Values estimated by a neural network for possibly hypothetical materials

ML-r2SCAN+rVV10 predicts that monoclinic Ta$_2$NiO$_4$Se$_2$ (C2/m) has a mean electron effective mass of 0.94 electron masses.
ML-r2SCAN meta-GGA predicts that orthorhombic intermetallic Sc$_2$TiCo$_3$ (Cmmm) has a plasma frequency of 4.39 eV.
ML-r2SCAN+rVV10 gives defect chalcopyrite HgAl$_2$Te$_4$ (100) a surface energy of 0.51 J/m².
ML-r2SCAN meta-GGA gives Sr15Ca20Si6Sn9P10 (Immm) a formation energy of -0.97 eV per atom.
ML-HSE06 hybrid DFT predicts that monoclinic BaSn$_2$O$_2$(OH)$_2$ (P2$_1$/m) has a predicted band gap of 2.91 eV.
ML-r2SCAN meta-GGA gives trigonal intermetallic LaRhPdSn (P$\bar{3}$m1) a shear modulus of 32.6 GPa.
ML-HSE06 with spin–orbit coupling predicts that the interface of InGaAs (In content 62.5%) with GaAsSb (Sb content 56.25%), coherently strained to (001)-oriented InP (remark: this method failed a lab check) has a hole barrier from the first layer into the second of -0.40 eV.
ML-r2SCAN meta-GGA predicts that a film of LaGa$_2$ on Cd$_2$SeTe(001) has an interface energy of -0.67 J/m².
ML-r2SCAN+D3 gives melt-quenched amorphous Te$_{75}$Sb$_{21}$Ga$_4$ (remark: a learned potential made the glass) a formation energy of 0.01 eV/atom.
ML-r2SCAN meta-GGA gives orthorhombic AuBaIrS4 (#74) (remark: without LO-TO splitting) a highest zone-center phonon frequency of 392 cm⁻¹.
ML-r2SCAN+rVV10 predicts that KCoCrSe3 (C2) has a predicted band gap of 0.52 eV.
ML-HSE06 with spin–orbit coupling gives In0.5Ga0.5P/In0.5Al0.5As on InP(001) (remark: this method failed a lab check) a hole barrier from the first layer into the second of 0.01 eV.
ML-PBEsol with spin–orbit coupling gives tetragonal lanthanum antimonide (La$_2$Sb) (I4/mmm) a resistivity at 300 K of 66 μΩ cm.
ML-r2SCAN+rVV10 with HSE06 band edges predicts that the ZrSiSe–single-layer PtTe$_2$ interface (remark: this method failed a lab check) has an electron barrier of 0.92 eV.
ML-r2SCAN+rVV10 predicts that TiAl(101) on top of scheelite-type CaWO$_4$(001) (remark: this method failed a lab check) has a work of separation of 1.38 J/m².
ML-r2SCAN meta-GGA predicts that Au/Ag site exchange in monoclinic calcium silver gold antimonide (Ca$_2$AgAuSb$_2$) (Pm) (charge: 0) has an energy to exchange two nearby atoms of 0.16 eV.